CaMg₅Au₂ (Cmmm, no. 65); ML-r2SCAN; plasma energy 5.74 eV
Ba₂Zn₃In₅ (R3c, no. 161); ML-r2SCAN; plasma energy 3.47 eV
Ni2FeSnO6 (R3); ML-r²SCAN+U; plasma energy 1.39 eV
Y₂Cu₂Al₃ (C2/m, no. 12); ML-r2SCAN; plasma energy 3.90 eV
YCo₃SiTc₅Sn₄ (P6̄2m, no. 189); ML-r2SCAN; plasma energy 1.95 eV
ZrSn₄Ni (P4/mmm, no. 123); ML-r2SCAN; plasma energy 4.75 eV
Ni₇SbTe (P4/mmm, no. 123); ML-r2SCAN; plasma energy 3.56 eV
Sn₅Pd₄ (C2/m, no. 12); ML-r2SCAN; plasma energy 5.04 eV
La4Ag3Ga (Amm2); ML-r2SCAN; plasma energy 2.52 eV
LaCuSn (P6₃/mmc, no. 194); ML-r2SCAN; plasma energy 1.84 eV
Ba₂Ca₅InAg₆Pd₃ (I4̄3m, no. 217); ML-r2SCAN; plasma energy 2.87 eV
Zr2TaC2 (C2/c); ML-r2SCAN; plasma energy 3.64 eV
Ca₃Ga₁₈Ni₄Pt₂ (Immm, no. 71); ML-r2SCAN; plasma energy 3.96 eV
Mg₈Rh₂Si (C2/m, no. 12); ML-r2SCAN; plasma energy 4.23 eV
Zn₃In₄Cu₃Ni₂Au₂ (Amm2, no. 38); ML-r2SCAN; plasma energy 6.01 eV
VMo2Cr (P4/mmm); ML-r2SCAN; plasma energy 6.51 eV
Rh5Al6 (I4/mmm); ML-r²SCAN, from the Fermi surface; mean plasma energy ħω_p 4.29 eV
Ba₆Al₄PdPt (Pmma, no. 51); ML-r2SCAN; plasma energy 1.86 eV
Cu₄GeAl (P4/mmm, no. 123); ML-r2SCAN; plasma energy 7.29 eV
U4OsPd3 (P4/mmm); ML-r2SCAN; plasma energy 3.01 eV
Zr₃Sc₃PdAu₅ (C2/m, no. 12); ML-r2SCAN; plasma energy 2.84 eV
BaMg₃Ag₂ (Cmcm, no. 63); ML-r2SCAN; plasma energy 3.66 eV
Ca2Hg11Pb5 (P-62m); ML-r2SCAN; plasma energy 3.51 eV
CsAuCl3 (Pm-3m); ML-r²SCAN+rVV10; plasma energy 3.64 eV
Nd₃Er₃Co₄Ni₂Ge₆ (C2/m, no. 12); ML-r2SCAN; plasma energy 1.78 eV
La₁₅MgSb₂₀P₃ (I4/mmm, no. 139); ML-r²SCAN+rVV10; plasma energy 3.41 eV
Sc₃Mg₃Pd₂Pt (P6/mmm, no. 191); ML-r2SCAN; plasma energy 3.42 eV
W₄Ni₃ (P3m1, no. 156); ML-r2SCAN; plasma energy 3.68 eV
MnPd₆F₂ (Pbca, no. 61); ML-r²SCAN+rVV10; plasma energy 2.75 eV
La₆IrTe₂ (P6̄2m, no. 189); ML-r²SCAN+rVV10; plasma energy 1.97 eV
Ti14GaBiN12 (Cmcm); ML-r2SCAN; plasma energy 2.83 eV
Y₂Co₄InGa₃ (P4̄m2, no. 115); ML-r2SCAN; plasma energy 2.22 eV